To the reader: each result here is what a machine-learned model estimates the named functional would give, not a calculation or measurement. Some random noise has been added.

For the amorphous Sc0.8Y0.2O1.5/Si(001) interface with an interstitial Ta atom (remark: an idealized interface; a learned potential made the glass), ML-r2SCAN gives the segregation energy (negative when the best interface site is more stable than a site inside the semiconductor) as 0.1 eV.
For the Zr_Si-Hf_i complex in silicon, ML-HSE06 gives the pairing energy for neutral pair from neutral constituents (positive if bound) as 1.2 eV.
[ML-r2SCAN] The best-site segregation energy (interface minus semiconductor interior) for Nb at an interstitial site at the interface between ScGa3 (relaxed from COD 1523115) and Si(110) (remark: an idealized interface) is about -2.1 eV.
The ML-HSE06 value of the E_b (neutral defects, energy released on pairing) for interstitial Cl next to interstitial Na in 2H-WSe2 (P63/mmc) is 1.63 eV.
This section concerns the Sb(0001)/C54-structured TiSi2(111) boundary decorated with 6.2e14 atoms/cm² of O (remark: this method has passed no lab check, and failed one on pairs that react), whose relaxed separation energy per unit area in ML-r²SCAN+rVV10 is about 0.5 J m⁻².
Here the relaxed interfacial work of separation for Ru(0001)/YVO4(100) with 11.2 atoms of Si per square nanometre between film and substrate (remark: not checked against measurements) is given by ML-r2SCAN as about 0.8 J m⁻².
The relaxed work of separation (impurity left on the energetically preferred surface) obtained with ML-r2SCAN for an interface holding 7.5e14 atoms/cm² of N between Pt(001) and RuO2(101) (remark: not checked against measurements) is 1.4 J m⁻².
The ML-HSE06 data give the association energy for neutral defects (> 0 is attractive) for a defect pair of a H interstitial and N substituting for O (H_i–N_O) in cubic Sc2O3 as about 4.46 eV.
The segregation energy (best interface site versus semiconductor bulk, negative values favour pile-up) for an extra Fe atom between lattice sites placed at the Sr-on-Si(111) interface (remark: an idealized interface), according to ML-r2SCAN, is -1.4 eV.
For reference, the ML-r2SCAN interface segregation energy (referenced to the dopant inside the semiconductor, negative if the best interface site attracts it) for an extra Zr atom between lattice sites in the interfacial region of NiSi (MnP type)/SiGe(001) (remark: an idealized interface) is -3.2 eV.
System: a single O interstitial in the interfacial region of Ti3Pt5/Si(110) (remark: an idealized interface); functional: ML-r2SCAN; interfacial segregation energy: about -0.7 eV.
Property: capture energy (drop in energy on adding one neutral interstitial to the neutral cluster); system: a single Cu interstitial added to the dopant-decorated vacancy N2V in diamond-cubic Ge (Fd-3m); ML-HSE06 value: 3.0 eV.
ML-HSE06 interstitial detachment energy (cost of moving the added interstitial far from the cluster, all species neutral) for one Zn atom in an interstitial position held at a single Mg4V defect in diamond-cubic Ge (#227): 3.10 eV.
Estimated segregation energy (energy change on moving the dopant from inside the semiconductor to its most stable interface site) for one Se atom in place of a host Si atom in the interfacial region of LaGe/Si(111) (remark: an idealized interface) (ML-r2SCAN): -3.34 eV.
For a system consisting of the Mn(i)–Se(Si) center in zinc blende SiGe (F-43m, ordered alloy phase), the ML-HSE06 pair binding energy for neutral pair from neutral constituents (energy released on pairing) is 0.42 eV.
Modelling the Sn3V complex in α-Ge with ML-HSE06, one finds that the total neutral-cluster binding energy is 1.49 eV.
In the ML-r²SCAN+rVV10 description of the In(101)/TiSi-terminated Ti5Si3(10-11) interface with an amount of Cl equivalent to 0.92 ML (remark: this method has passed no lab check, and failed one on pairs that react), the work of separation (relaxed, with the impurity staying on whichever surface gives the lower energy) is 0.5 J m⁻².
